Surrogate-model predictions for real and hypothetical materials (not first-principles results)

| Crystal | Symmetry | Functional | Shear modulus [GPa] |
|---|---|---|---|
| Co6Ga5Al | Cmmm, No. 65 | ML-DFT (r2SCAN) | 99 |
| Sc2Rh3Ge5 | Cmc21, No. 36 | ML-DFT (r2SCAN) | 51 |
| Cs2Rb2O | Pbam, No. 55 | ML-DFT (r2SCAN) | 3.6 |
| Sr6MgAg | I4/mmm, No. 139 | ML-DFT (r2SCAN) | 9 |
| MgNiO3 | P21/m, No. 11 | ML-DFT (r2SCAN) | 76 |
| Sr3Al11ZnCu5Ag2 | I4/mmm, No. 139 | ML-DFT (r2SCAN) | 47 |
| Ba3Cr2O8 | C2, No. 5 | ML-r2SCAN+U | 33 |
| Re3Mo2As4H5N4O2 | P-1, No. 2 | ML-DFT (r2SCAN) | 47 |
| Be16Ge15CAs32 | P-4, No. 81 | ML-r2SCAN+rVV10 | 59 |
| Ac3HfH8 | Pm-3m, No. 221 | ML-DFT (r2SCAN) | 39 |
| Y3MgGa8 | R3m, No. 160 | ML-DFT (r2SCAN) | 39 |
| AlOBr | Pmmn, No. 59 | ML-r2SCAN+rVV10 | 35 |
| NbTcPd12Au2 | C2/m | ML-DFT (r2SCAN) | 65 |
| CsUInTe5 | P-3m1, No. 164 | ML-r2SCAN+rVV10 | 10 |
| Mg4Al5Be | Cmmm, No. 65 | ML-DFT (r2SCAN) | 33 |
| ScHf3C4 | R-3m, No. 166 | ML-DFT-PBEsol | 156 |